Machine-learning estimates, not calculations

Compound & Functional & Remark & Separation work [J/m^2] \\
\hline
C2/m TaSb2(10-1) on P63/mmc Mg(10-10) & ML-estimated r2SCAN+rVV10 & - & 1.08 \\
SrAg₅(10-10) on top of AgGaTe₂(110) & ML-estimated r2SCAN+rVV10 & this method failed a lab check: work of separation & 1.28 \\
body-centered cubic W(100) on top of RuAl(100) & ML-estimated r2SCAN+rVV10 & - & 6.15 \\
CuGaS₂(110) on top of InAs(110) & ML-estimated r2SCAN+rVV10 & - & 0.5 \\